Learned estimates of DFT results (not simulated directly):

We ran ML-r²SCAN on Zn2AuLa (#63) and found that its modulus of elasticity in shear is 24.2 GPa. We ran ML-r2SCAN+rVV10 on HfAlInO5 (P-3m1) and found that its modulus of elasticity in shear is 63 GPa. When AsI7 (#31) is calculated with ML-r²SCAN, the modulus of elasticity in shear is 3.60 GPa. When Rh3FeSr6O12 (#155) is calculated with ML-r2SCAN+U, the modulus of elasticity in shear is 63 GPa.